Machine-learning estimates (not first-principles results).

## Cd5SeS4 [R3m, no. 160], H interstitial (H_i)
ML-DD-RSH-CAM results
remark: further charges may be stable
(0/1-) defect level above the top of the valence band: 2.31 eV

## Mg3BeV2As6 [C2, no. 5], Li substituting for Mg (Li_Mg)
ML-r²SCAN with HSE06 band edges results
remark: further charges may be stable
(0/1-) defect level above the top of the valence band: 0.10 eV

## InP (indium monophosphide) [F-43m, no. 216], Mg substituting for In (Mg_In)
ML-r²SCAN+rVV10 with HSE06 band edges results
remark: further charges may be stable
(0/1-) defect level above the top of the valence band: 0.04 eV

## ZnGa2O4 [Imma], Mg on Ga's site
ML-r²SCAN with HSE06 band edges results
remark: further charges may be stable
(0/1-) defect level above the top of the valence band: 0.75 eV